{"compound": "amorphous C44Al37N19 at 2.327 g/cm³", "method": "ML-r²SCAN+rVV10", "remark": "a learned potential made the glass", "elastic modulus [GPa]": 196}
{"compound": "amorphous Hf0.39Al0.27Si0.2Y0.14OxNy (N/(N+O) = 0.37)", "method": "ML-r²SCAN+rVV10", "remark": "a learned potential made the glass", "elastic modulus [GPa]": 148}
{"compound": "amorphous Zr0.59Si0.3Al0.11O1.945", "method": "ML-r²SCAN+rVV10", "remark": "a learned potential made the glass", "elastic modulus [GPa]": 111}
{"compound": "amorphous Ge17Se15Te68", "method": "ML-r²SCAN+rVV10", "remark": "a learned potential made the glass", "elastic modulus [GPa]": 18.3}